A fitted model's guesses:

C3Cr2Mo (space group P-62m) was studied in ML-DFT (r2SCAN), where its S-wave velocity VS equals 5.67 km/s.
Within ML-DFT (r2SCAN), Cu2Sc4Y3 (space group C2/m) is found to have a Young modulus of 72 GPa.
Ge4Ni3PtY2 (space group P-4m2) was studied in ML-DFT (r2SCAN), where its position of the lowest plasmon resonance equals 16.8 eV.
As3Br3Cs4O6 (space group Pnma) was studied in ML-DFT (r2SCAN), where its r2SCAN-calculated gap in the absence of spin-orbit effects equals 3.93 eV.
SrFeRh4O8 (space group F-43m) was studied in ML-r²SCAN+U, where its μ_0M_s equals 0.221 T.
Ca3I4Al2 (space group C2/m) was studied in ML-DFT (r2SCAN), where its elastic constant C13 equals 10 GPa.
Hf2Nb3Sn (space group P6_3/mmc) was studied in ML-DFT (r2SCAN), where its cohesive energy of the solid equals 6.07 eV atom⁻¹.
Within ML-r²SCAN+rVV10, GeRh2S6Zn (space group P2_1/c) is found to have a cohesive energy of the solid of 4.20 eV atom⁻¹.